Output of a DFT surrogate for real and hypothetical materials (not calculations):

We ran ML-r²SCAN+U on Ca2Ni7F18 (space group P-1) and found that its relative change in magnetic moment per unit volumetric strain, (dM/M)/(dV/V) is 0.0.

We ran ML-r²SCAN+rVV10 with HSE06 band edges on tetragonal TiAl(101)/cubic BeSe(110) (remark: this method failed a lab check) and found that its hole barrier height is 2.2 eV.

When Cu2PdGa (space group F-43m) is calculated with ML-r2SCAN meta-GGA, the absorption cross section per unit volume of a small sphere in water from 700 to 1350 nm is 1.1 μm²/μm³.

When Na3Al2V3O12 (space group Ia-3d) is calculated with ML-r²SCAN with spin–orbit coupling, the spin-orbit-induced spin splitting in the valence band is 0.0 meV.

When K2ZrSi6O15 (space group P-1) is calculated with ML-HSE06 hybrid DFT, the refractive index is 1.56.

We ran ML-r2SCAN meta-GGA on Zr3AuTa (space group Imma) and found that its interband part of Im ε(ω) at a photon energy of 1.25 eV is 37.

We ran ML-HSE06 hybrid DFT on Ba4HfTa2In2Sb2O17 (space group C2/m) and found that its predicted direct band gap with SOC is 3.5 eV.

We ran ML-r²SCAN+rVV10 on rock-salt ErAs(100) on top of cubic TiN(100), fit 2 and found that its shortest interfacial contact distance is 2.5 Å.